At the ML-r²SCAN+rVV10 level, the Ag(111)/YPO₄(100) interface (remark: this method failed a lab check) shows a separation work of 0.62 J m⁻².